These notes report only estimates from a machine-learned model of what the named methods would give, not calculations or measurements. Some random noise has been added.

For the Si–Au complex (Si_S–Auᵢ) in molybdenite (molybdenum disulfide) (P6₃/mmc), ML-predicted DFT-HSE06 gives the complex binding energy (neutral defects, > 0 is attractive) as about 1.6 eV.
Property: Eb for neutral pair from neutral constituents (> 0 is attractive); system: a pair made of B in an interstitial position and Sb on the Si site (B_i–Sb_Si) in zircon (ZrSiO4); ML-predicted DFT-HSE06 value: 2.1 eV.
According to ML-predicted DFT-HSE06, the binding energy (positive if they attract) (between neutral defects) for the (Ru_{Sn}–Sb_{O}) defect complex in α-SnO equals 1.97 eV.
For the H_{O}-La_{Y} associate in cubic yttria (Ia-3, No. 206), we find the ML-predicted DFT-HSE06 association energy (positive = bound) for neutral defects to be 0.0 eV.
Applied to the complex formed by a chromium dopant on an aluminum site and a phosphorus dopant on an aluminum site (CrAl–PAl) in θ-Al₂O₃ (C2/m, monoclinic), ML-predicted DFT-HSE06 gives the pairing energy (neutral defects, energy cost of separating the pair) as 0.4 eV.
We consider a Pd–Ta defect pair (Pd_{Zr}–Ta_{Hf}) in HZO (HfZrO₄) (No. 7, ordered mixed crystal), for which the ML-predicted DFT-HSE06 binding energy E_b for neutral defects (isolated defects minus complex) is 4.5 eV.
In the case of Ru on In's site next to S on O's site in bixbyite In2O3 (Ia-3), the binding energy (positive if they attract) (between neutral defects) from ML-predicted DFT-HSE06 is 0.7 eV.
